Estimated by a model fitted to DFT

Within ML-predicted r2SCAN+rVV10, PdCoO2 (01−12) covered by Pb (111) (remark: this method has passed no lab check, and failed one on pairs that react) is found to have an ideal work of separation of 1.24 J/m². Within ML-predicted r2SCAN+rVV10, an Au (110) (Fm-3m)/BiF3 (101) (Pnma) junction (remark: this method failed a lab check: work of separation) is found to have an ideal work of separation of 0.49 J/m². a LuIr2 (100) (Fd-3m)/CuS2 (100) (Pa-3) junction was studied in ML-predicted r2SCAN+rVV10, where its ideal work of separation equals 3.38 J/m². Within ML-predicted r2SCAN+rVV10, a CuAu3 (111) (Pm-3m)/NbN (10-11) (P-6m2) junction is found to have an ideal work of separation of 3.33 J/m².